Surrogate-model predictions

ML-DFT-r2SCAN predicts that Br_i diffusion in fluorite-type calcium difluoride (q=+1) has a migration barrier of 1.06 eV.

ML-predicted DFT-HSE06 predicts that the phosphorus–calcium complex (P_Al–Ca_Al) in alpha-aluminium oxide (R-3c) has a binding energy (positive if they attract) (Ca_Al(-1) + P_Al(-2) → Ca_Al–P_Al(-3)) of -0.29 eV.

ML-DFT-HSE06 gives the calcium–calcium complex (Ca_Hf–Ca_Hf) in baddeleyite-type hafnium dioxide (remark: shallow levels aren't counted) a transition level above valence band (-2/-4) of 2.04 eV.

ML-predicted DFT-HSE06 gives migration of the Fe_Sc–Vac_Sc pair in bixbyite scandium(III) oxide (q=-3) a migration barrier of 2.22 eV.

estimated DFT-r2SCAN gives Mo_i diffusion in cuprite dicopper oxide (q=+2) a migration barrier of 0.91 eV.

surrogate DFT-HSE06 gives the copper–fluorine complex (Cu_i–F_O) in α-quartz silicon dioxide (P3_221) (remark: shallow levels aren't counted) a transition level below conduction band (+3/+2) of 7.17 eV.

ML-DFT-HSE06 gives the fluorine–aluminum complex (F_As–Al_Ga) in GaAs (gallium(III) arsenide) a binding energy (positive if they attract) (Al_Ga(0) + F_As(+2) → Al_Ga–F_As(+2)) of 0.35 eV.

ML-estimated DFT-HSE06 predicts that the nickel–titanium complex (Ni_i–Ti_Ga) in monoclinic gallia (remark: shallow levels aren't counted) has a transition level above valence band (+1/0) of 3.5 eV.

ML-predicted DFT-HSE06 gives F on O's site next to Sc on La's site in hexagonal La2O3 (P-3m1) a binding energy (positive if they attract) (Fermi level at mid-gap) of 0.22 eV.

ML-DFT-HSE06 predicts that the silicon–beryllium complex (Si_O–Be_Sn) in rutile stannic oxide has a binding energy (positive if they attract) (Be_Sn(-2) + Si_O(+4) → Be_Sn–Si_O(+2)) of 5.32 eV.

surrogate DFT-HSE06 predicts that the cadmium–carbon complex (Cd_Si–C_Si) in Si (elemental silicon) (remark: shallow levels aren't counted) has a transition level above valence band (-1/-2) of 0.89 eV.

estimated DFT-HSE06 predicts that the antimony–cadmium complex (Sb_Al–Cd_Al) in AlN (aluminium nitride) has a binding energy (positive if they attract) (Cd_Al(-1) + Sb_Al(0) → Cd_Al–Sb_Al(-1)) of 0.2 eV.

ML-predicted DFT-HSE06 gives the manganese–aluminum complex (Mn_Ti–Al_Ti) in anatase titania (I4_1/amd) a binding energy (positive if they attract) (Al_Ti(-1) + Mn_Ti(0) → Al_Ti–Mn_Ti(-1)) of 0.08 eV.

estimated DFT-HSE06 gives Mg migration by the vacancy mechanism in ZrO2 (P42/nmc) (tetragonal, on Zr's site, paired with a vacancy of Zr, charge -6) a migration barrier of 2.65 eV.

surrogate DFT-HSE06 gives the magnesium–chlorine complex (Mg_Mo–Cl_S) in 2H-molybdenum(IV) sulfide a binding energy (positive if they attract) (Fermi level at mid-gap) of 1.69 eV.

ML-estimated DFT-HSE06 gives the germanium–aluminum complex (Ge_Hf–Al_Hf) in HfZrO4 (hafnium zirconate) (Pc) (an ordered alloy) a binding energy (positive if they attract) (Al_Hf(-1) + Ge_Hf(-2) → Al_Hf–Ge_Hf(-3)) of 0.16 eV.

estimated DFT-HSE06 predicts that C migration by the interstitial mechanism in Si2N2O (Cmc21) (orthorhombic, charge -2) has a migration barrier of 2.03 eV.

ML-DFT-HSE06 gives the nickel–gold complex (Ni_i–Au_C) in C (carbon) (Fd-3m) a binding energy (positive if they attract) (between neutral defects) of 3.98 eV.

ML-DFT-HSE06 predicts that Al on Ti's site next to Fe on Ti's site in tetragonal SrTiO3 (I4/mcm) has a binding energy (positive if they attract) (between neutral defects) of 0.61 eV.

surrogate DFT-r2SCAN gives W_i diffusion in 3C-carborundum (q=0) a migration barrier of 2.02 eV.

ML-estimated DFT-HSE06 gives the magnesium–fluorine complex (Mg_Zn–F_S) in zinc-blende ZnS (F-43m) a binding energy (positive if they attract) (Fermi level at the conduction band's bottom) of 0.57 eV.

estimated DFT-HSE06 gives the tungsten–gallium complex (W_Al–Ga_As) in AlAs (aluminium arsenide) a binding energy (positive if they attract) (Fermi level at mid-gap) of 1.65 eV.

surrogate DFT-r2SCAN predicts that Ru migration by the interstitial mechanism in HfSiO4 (I41/amd) (zircon-type, charge 0) has a migration barrier of 0.94 eV.

ML-predicted DFT-HSE06 gives the fluorine–niobium complex (F_i–Nb_Ga) in CuAu-I ordered InGaAs2 (an ordered alloy) (remark: shallow levels aren't counted) a transition level above valence band (+1/-1) of 0.59 eV.

estimated DFT-HSE06 gives Sr on In's site next to interstitial F in bixbyite In2O3 (Ia-3) (remark: shallow levels aren't counted) a transition level above valence band (0/-1) of 0.89 eV.

ML-predicted DFT-HSE06 predicts that the chlorine–chlorine complex (Cl_O–Cl_O) in ceria (cerium(IV) oxide) (Fm-3m) has a binding energy (positive if they attract) (between neutral defects) of 0.24 eV.

surrogate DFT-HSE06 predicts that Fe migration by the vacancy mechanism in ZnTe (F-43m) (zinc-blende, on Zn's site, paired with a vacancy of Zn, charge 0) has a migration barrier of 1.42 eV.

ML-estimated DFT-HSE06 predicts that the sodium–chlorine complex (Na_i–Cl_i) in MgO (magnesia) (remark: shallow levels aren't counted) has a transition level above valence band (+1/0) of 3.83 eV.

ML-estimated DFT-HSE06 predicts that the yttrium–beryllium complex (Y_Ge–Be_Ge) in quartz-type germanium oxide has a binding energy (positive if they attract) (Be_Ge(0) + Y_Ge(+1) → Be_Ge–Y_Ge(+1)) of 2.5 eV.

ML-DFT-HSE06 gives F on N's site next to Zr on Ga's site in wurtzite GaN (P63mc) a binding energy (positive if they attract) (F_N(+2) + Zr_Ga(+1) → F_N–Zr_Ga(+3)) of -1.03 eV.

surrogate DFT-HSE06 gives the chromium–fluorine complex (Cr_i–F_O) in alpha-stannous oxide a binding energy (positive if they attract) (between neutral defects) of 0.14 eV.

ML-estimated DFT-HSE06 predicts that the oxygen–sodium complex (O_i–Na_i) in β-trisilicon tetranitride has a binding energy (positive if they attract) (Fermi level at the valence band's top) of 0.48 eV.